Estimated by a model fitted to DFT

At the ML-predicted r²SCAN+rVV10 level, TiN(100) on a RbTbS2(10-14) substrate (remark: this method failed a lab check: work of separation) shows a work of separation of 0.7 J/m².
According to ML-predicted r²SCAN+rVV10, SrMg2Sb2(10-11) on an InN(10-10) substrate has a work of separation of 1.2 J/m².
At the ML-predicted r²SCAN+rVV10 level, HoTe(100) on a MgGeAs2(001) substrate (remark: this method failed a lab check: work of separation) shows a work of separation of 1.1 J/m².
At the ML-predicted r²SCAN+rVV10 level, Fm-3m Cu(110) on Fm-3m Ca(111) shows a work of separation of 2.4 J/m².
According to ML-predicted r²SCAN+rVV10, FeB(210) on a CoGe(001) substrate has a work of separation of 3.5 J/m².
At the ML-predicted r²SCAN+rVV10 level, SmRh(100) on a Ba2NF(10-14) substrate (remark: this method failed a lab check: work of separation) shows a work of separation of 1.7 J/m².
According to ML-predicted r²SCAN+rVV10, AgCd2GaS4(110) on a Cu2MgSiSe4(110) substrate has a work of separation of 0.8 J/m².
At the ML-predicted r²SCAN+rVV10 level, V3B2(100) on a PdF4(010) substrate (remark: this method failed a lab check: work of separation) shows a work of separation of 6.9 J/m².
At the ML-predicted r²SCAN+rVV10 level, Pmmn Ag3Sn(100) on R-3 ZnTiO3(0001) (remark: this method failed a lab check: work of separation) shows a work of separation of 0.9 J/m².
At the ML-predicted r²SCAN+rVV10 level, NbSe3(001) on a LiOH(001) substrate (remark: this method failed a lab check: work of separation) shows a work of separation of 0.2 J/m².
At the ML-predicted r²SCAN+rVV10 level, Cmcm ScGe2(010) on Cmc21 BaZnF4(110) (remark: this method failed a lab check: work of separation) shows a work of separation of 1.5 J/m².
According to ML-predicted r²SCAN+rVV10, Mg(0001) on a SrAl4O7(100) substrate (remark: this method failed a lab check: work of separation) has a work of separation of 0.7 J/m².